Neural-network predictions for real and hypothetical materials (not first-principles results)

Q: What does ML-r2SCAN+rVV10 with HSE06 band edges give for the interface between Pt (001) and LaInO3 (100) (orthorhombic perovskite type)?
A: The barrier height ΦBn is 2.0 eV.

Task: estimate the ML-r2SCAN result for ZnZrF6 (space group R-3).
Answer: formation enthalpy -3.5 eV per atom

Q: What does ML-r2SCAN+U give for MgMn(CO3)2 (space group R-3, No. 148)?
A: The estimated energy band gap is 4.6 eV.

Q: What does ML-r2SCAN give for amorphous SiO2/HfO2 with an oxide layer of 75% Be and 25% Ba (remark: a learned potential made the glass; this method failed a lab check; the HfO2 is largely crystalline)?
A: The change in threshold voltage is -0.42 V.

Q: What does ML-HSE06 give for KYRuH6 (space group F-43m, No. 216)?
A: The estimated energy band gap is 3.8 eV.

Task: estimate the ML model of a dielectric-dependent hybrid + spin-orbit coupling result for a β-AlIn0.25Ga0.75O3/β-Al0.5In0.25Ga1.25O3 heterostructure, strained to β-Al1.5In0.5O3 (001) (remark: this method failed a lab check).
Answer: conduction band lineup (second layer measured from the first layer) -0.3 eV

Q: What does ML-r2SCAN give for Ag2Bi4O6(CO3) (space group Fmm2, No. 42) (remark: without LO-TO splitting)?
A: The highest phonon wavenumber at q = 0 (without LO–TO splitting) is 1562 cm⁻¹.

Q: What does ML-HSE06 give for Rb8V3InS12 (space group P-1, No. 2)?
A: The estimated energy band gap is 2.1 eV.

Task: estimate the ML-r2SCAN result for K3Ga9O2S13 (space group P-6, No. 174).
Answer: static εr 9

Task: estimate the ML-r2SCAN+U and HSE06 result for SrSe(GaO3)2 (space group P1, No. 1).
Answer: static εr 12

Q: What does ML-HSE06 give for ordered BeSnAs0.5P1.5 (001) (space group C2, No. 5) (from the bulk band edges)?
A: The ionization potential is 5.0 eV.

Q: What does ML-r2SCAN give for Sc2CoIn8 (space group P4/mmm)?
A: The estimated energy band gap is 0.0 eV.

Task: estimate the ML-HSE06 result for Li2Ni3TeO8 (space group C2/m, No. 12).
Answer: estimated energy band gap 1.8 eV

Q: What does an ML model of a dielectric-dependent hybrid + spin-orbit coupling give for a Ca0.5Pb0.5TiO3/KTaO3 heterostructure, strained to CaTiO3 (001) (remark: this method failed a lab check)?
A: The conduction band lineup (second layer measured from the first layer) is 0.0 eV.

Q: What does ML-r2SCAN give for Tl2TeO3 (0001) (space group P6_3/mmc, No. 194)?
A: The ionization potential is 5.0 eV.

Task: estimate the ML-r2SCAN+rVV10 result for melt-quenched amorphous Al0.43Ca0.43Si0.14Ox (remark: a learned potential made the glass).
Answer: formation energy per atom -3.3 eV per atom

Q: What does ML-r2SCAN+rVV10 give for melt-quenched amorphous La0.42Ti0.41Si0.17Ox (remark: a learned potential made the glass)?
A: The E is 90 GPa.

Q: What does ML-r2SCAN+rVV10 with HSE06 band edges give for an orthorhombic CoAsS (010)/tetragonal InGaAs2 (100) [zincblende (110)] junction?
A: The valence band lineup (film measured from the substrate) is -0.6 eV.

Q: What does ML-r2SCAN give for amorphous Fe66Te34 oxide (remark: a learned potential made the glass)?
A: The DC dielectric constant is 17.

Q: What does ML-r2SCAN+rVV10 give for Ta7In9C2O24 (space group P-31m, No. 162)?
A: The formation enthalpy is -2.2 eV per atom.

Q: What does ML-r2SCAN+rVV10 give for double-layer CoPdS4 (remark: this method failed a lab check)?
A: The separation energy per unit area is 0.70 J/m^2.

Task: estimate the ML-r2SCAN+rVV10 result for the interface between Os (0001) and Zr-terminated Zr2SnC (0001) (211 MAX type) (remark: this method failed a lab check).
Answer: interface separation energy 5.3 J/m^2

Q: What does ML-r2SCAN with HSE06 band edges give for the v_Se defect in Ba8Bi3AsSe2 (space group P2_1/m, No. 11) (remark: further charges may be stable)?
A: The (0/+1) CTL above the VBM is 1.0 eV.

Task: estimate the ML-r2SCAN result for the (11-20) surface of U2SCu (space group R-3m).
Answer: WF 3.1 eV